A fitted model's guesses (not simulated directly)

betaII-Li₂FeSiO₄, temperature: 300 | ML-r²SCAN | average LTC at 300 K excluding isotope scattering, from r2SCAN Boltzmann transport calculations: 10.7 W/(m K)
Ba₂La₂Se₅ [Cmce, No. 64], temperature: 300 | ML-r²SCAN+rVV10 | average LTC at 300 K excluding isotope scattering, from r2SCAN Boltzmann transport calculations: 1.23 W/(m K)
VSbS₄ [C2/m, No. 12] | ML-r²SCAN+rVV10 | average LTC at 300 K excluding isotope scattering, from r2SCAN Boltzmann transport calculations: 12.8 W/(m K)
BaLu₂O₄ [Pnma, No. 62], at 300 K | ML-r²SCAN | lattice thermal conductivity without isotope scattering: 6.7 W/(m K)